Estimates, from a fitted model

# ML-estimated ε_∞; ML-estimated melting point [kelvin]; ML-estimated Debye temperature [K]; ML-estimated highest phonon frequency ω_max [cm⁻¹]; ML-estimated formation enthalpy [eV/atom]
GaO (P6_3/mmc, no. 194): 4.12 1587 363 630 -2.01
BeSi2Te5: 8.3 855 176 550 -0.23
Al2GeS4: 6.0 1150 335 490 -1.02
Fm-3m Ce0.5Sm0.5O1.9: 5.2 2694 435 530 -3.79
Sr3Sb0.94Ta0.06N: 8.2 1753 289 290 -1.08
CuLa2MnO6: 6.7 1854 390 650 -2.74
P6Pb4O21: 3.18 1140 318 1200 -2.15
As3B4P3: 10.6 1232 504 800 -0.23
Cd3O6S (P3_1, no. 144): 3.25 1356 302 1100 -1.54
Na0.03Cu2.97N: 10.0 1304 319 640 0.19
Cd2Si: 17.5 854 273 210 0.02
InO: 5.4 1596 274 500 -1.59
GaNaSe2: 5.4 1042 207 260 -1.02
CaMg3O12Ti4: 4.92 1919 708 790 -3.30
Br4Pd: 7.0 423 130 280 -0.26
CeGaO4Sr: 3.82 2031 430 690 -3.17
PbCr2O4: 5.5 1845 345 660 -2.00
Sc4MgTe7: 9.9 1599 229 270 -1.34
Co2HgS4: 11.8 1274 291 400 -0.45
NaCo0.96Mg0.04F4: 2.14 918 364 620 -2.49
BiBr2IK2Te: 5.5 805 140 180 -1.13
Ga3LiMg7N13Nb3: 5.3 1858 587 830 -1.02
SbS2: 11.3 813 218 430 -0.25
Mn2OS6 (P-3m1, no. 164): 6.8 857 295 690 -0.63